Estimated by a model fitted to DFT

Calculations on Fe at the Al position paired with Si at the Al position in alpha-aluminum(III) oxide with ML-HSE06 hybrid DFT yield a binding energy (positive if they attract) (Fe_Al(+2) + Si_Al(+1) → Fe_Al–Si_Al(+3)) of -0.83 eV.
Calculations on Ba at the Hf position paired with Te at the O position in baddeleyite-type hafnium(IV) oxide with estimated HSE06 hybrid DFT yield a binding energy (positive if they attract) (Fermi level at the host's own trapped hole's level) of 0.98 eV.
Calculations on Au on Si's site next to a vacancy of C in 4H-SiC (P63mc) with estimated HSE06 hybrid DFT yield a binding energy (positive if they attract) (Au_Si(-1) + v_C(+1) → Au_Si–v_C(0)) of 3.93 eV.
Calculations on a Cu interstitial defect paired with a Na interstitial defect in wurtzite gallium mononitride (P63mc, #186) with ML-HSE06 hybrid DFT yield a binding energy (positive if they attract) (Cu_i(+1) + Na_i(+1) → Cu_i–Na_i(+2)) of -0.16 eV.
Calculations on P at the Zr position paired with an O vacancy defect in monoclinic zirconium(IV) oxide with ML-HSE06 hybrid DFT yield a binding energy (positive if they attract) (P_Zr(+1) + v_O(0) → P_Zr–v_O(+1)) of 1.21 eV.